# Machine-learning estimates (not simulated directly)

Formula  Space group  Functional  Universal anisotropy index A^U
ZnCr2SiO6  R3  ML-r2SCAN+U  0.240
Mn2TiAuN  P4/mmm  ML-r2SCAN  0.168
Zr2VAl  P4/mmm  ML-r2SCAN  1.19
CsRb7B5Au7O22  P-1  ML-r2SCAN  3.1
CuO4Ga5  P4/mmm  ML-r2SCAN  1.76
Sc6Rh2Au  Immm  ML-r2SCAN  0.33
Na3B5O9  P212121  ML-r2SCAN  0.83
TaNb2Cr2SbO12  Cmm2  ML-r2SCAN+U  1.37
Ca6Hf3Co3N10  C2/m  ML-r2SCAN  0.229
Zr2CoNi  P21/m  ML-r2SCAN  2.60
YSc2S4  Cmcm  ML-r2SCAN  0.38
SrCoH5  P212121  ML-r2SCAN+U  0.176